Surrogate-model predictions

Within estimated r2SCAN+rVV10, I4/mcm Cr5B3(001) on Fm-3m ScSe(100) is found to have a work per unit area to separate the interface into two free surfaces of 2.9 J/m^2.
Within estimated r2SCAN+rVV10, a hexagonal tungsten carbide (11-20)/cubic lithium bromide (100) stack (remark: this method failed a lab check: work of separation) is found to have a work per unit area to separate the interface into two free surfaces of 0.68 J/m^2.
Within estimated r2SCAN+rVV10, an orthorhombic bismuth sulfide (100)/cubic rubidium calcium fluoride (110) stack is found to have a work per unit area to separate the interface into two free surfaces of 0.37 J/m^2.
a rock-salt neodymium monotelluride (100)/orthorhombic Nb₂B₃(111) stack was studied in estimated r2SCAN+rVV10, where its work per unit area to separate the interface into two free surfaces equals 1.92 J/m^2.
a cubic TiRu(100)/tetragonal boron arsenate (100) stack was studied in estimated r2SCAN+rVV10 (remark: this method failed a lab check: work of separation), where its work per unit area to separate the interface into two free surfaces equals 3.61 J/m^2.
P63/mcm Zr5Al3C(10-10) on Cmmm Ta5B6(010) was studied in estimated r2SCAN+rVV10, where its work per unit area to separate the interface into two free surfaces equals 4.43 J/m^2.
Within estimated r2SCAN+rVV10, a cubic Co₂MnGa(100)/cubic SnF₃(100) stack (remark: this method failed a lab check: work of separation) is found to have a work per unit area to separate the interface into two free surfaces of 1.3 J/m^2.
Within estimated r2SCAN+rVV10, a cubic calcium(111)/tetragonal molybdenum dioxide (001) stack is found to have a work per unit area to separate the interface into two free surfaces of 2.57 J/m^2.
Within estimated r2SCAN+rVV10, a cubic lead sulfide (110)/rhombohedral cesium germanium iodide (11-20) stack is found to have a work per unit area to separate the interface into two free surfaces of 0.28 J/m^2.
Within estimated r2SCAN+rVV10, a cubic strontium sulfide (100)/cubic carbon(110) stack is found to have a work per unit area to separate the interface into two free surfaces of 0.53 J/m^2.
Within estimated r2SCAN+rVV10, P63/mmc Ti3SiC2(0001) on R-3m UO2F2(0001) (remark: this method failed a lab check: work of separation) is found to have a work per unit area to separate the interface into two free surfaces of 2.68 J/m^2.
Ag(111) on YB-ended YB2(11−21) (aluminium diboride structure) was studied in estimated r2SCAN+rVV10 (remark: this method has passed no lab check, and failed one on pairs that react), where its reversible work per unit area to separate the interface into two free surfaces equals 1.83 J/m^2.
Within estimated r2SCAN+rVV10, Pt(001) on Pd2Si(10−11) (Fe2P structure) (remark: this method has passed no lab check, and failed one on pairs that react) is found to have a reversible work per unit area to separate the interface into two free surfaces of 3.73 J/m^2.
dititanium nitride (111) with a titanium nitride (001) overlayer was studied in estimated r2SCAN+rVV10 (remark: this method has passed no lab check, and failed one on pairs that react), where its reversible work per unit area to separate the interface into two free surfaces equals 2.48 J/m^2.
Within estimated r2SCAN+rVV10, a tetragonal TaMoN(001)/rhombohedral diyttrium carbide (0001) stack is found to have a work per unit area to separate the interface into two free surfaces of 2.36 J/m^2.
a pyrite-type palladium diarsenide (110)/hexagonal tungsten diselenide (0001) stack was studied in estimated r2SCAN+rVV10 (remark: this method failed a lab check: work of separation), where its work per unit area to separate the interface into two free surfaces equals 0.35 J/m^2.
Within estimated r2SCAN+rVV10, a fcc nickel(110)/hexagonal Pt₂Ge(10-10) stack is found to have a work per unit area to separate the interface into two free surfaces of 3.71 J/m^2.
Within estimated r2SCAN+rVV10, a cubic rubidium iodide (100)/pyrochlore lanthanum stannate (100) stack is found to have a work per unit area to separate the interface into two free surfaces of 0.84 J/m^2.
a hexagonal zinc(0001)/zinc-blende beryllium telluride (110) stack was studied in estimated r2SCAN+rVV10 (remark: this method failed a lab check: work of separation), where its work per unit area to separate the interface into two free surfaces equals 0.29 J/m^2.
Within estimated r2SCAN+rVV10, an orthorhombic dicobalt silicide (100)/rhombohedral RbLuO₂(10-14) stack (remark: this method failed a lab check: work of separation) is found to have a work per unit area to separate the interface into two free surfaces of 1.69 J/m^2.
a fcc cobalt(100)/orthorhombic dicobalt silicide (100) stack was studied in estimated r2SCAN+rVV10, where its work per unit area to separate the interface into two free surfaces equals 4.46 J/m^2.
a trigonal lanthanum oxide (0001)/monoclinic lanthanum niobate (110) stack was studied in estimated r2SCAN+rVV10, where its work per unit area to separate the interface into two free surfaces equals 1.1 J/m^2.
Within estimated r2SCAN+rVV10, Pm-3m NbIr3(111) on Fd-3m LaPt2(111) is found to have a work per unit area to separate the interface into two free surfaces of 3.78 J/m^2.
Within estimated r2SCAN+rVV10, Fm-3m Rh2P(110) on I-42d AgInSe2(101) (remark: this method failed a lab check: work of separation) is found to have a work per unit area to separate the interface into two free surfaces of 1.4 J/m^2.
Within estimated r2SCAN+rVV10, a hexagonal cadmium(10-11)/bcc sodium(111) stack is found to have a work per unit area to separate the interface into two free surfaces of 1.05 J/m^2.
Pm-3m LaPd3(110) on P63/mmc TaS2(0001) was studied in estimated r2SCAN+rVV10, where its work per unit area to separate the interface into two free surfaces equals 2.01 J/m^2.
a L12 NbIr₃(111)/AlB2-type ThNi₂(10-10) stack was studied in estimated r2SCAN+rVV10, where its work per unit area to separate the interface into two free surfaces equals 4.29 J/m^2.
Within estimated r2SCAN+rVV10, F-43m GaSb(110) on P21/c SrNb2O6(010) is found to have a work per unit area to separate the interface into two free surfaces of 0.49 J/m^2.
F-43m SiC(110) on F-43m GaN(110) was studied in estimated r2SCAN+rVV10, where its work per unit area to separate the interface into two free surfaces equals 5.53 J/m^2.
Fm-3m NaBr(110) on I4/mmm Pr2O2Te(103) was studied in estimated r2SCAN+rVV10, where its work per unit area to separate the interface into two free surfaces equals 0.55 J/m^2.
N-terminated tungsten carbide-type tantalum nitride (10−12) with a rhodium(111) overlayer was studied in estimated r2SCAN+rVV10 (remark: this method has passed no lab check, and failed one on pairs that react), where its reversible work per unit area to separate the interface into two free surfaces equals 2.8 J/m^2.
Within estimated r2SCAN+rVV10, a fcc actinium(100)/fcc aluminum(110) stack is found to have a work per unit area to separate the interface into two free surfaces of 2.16 J/m^2.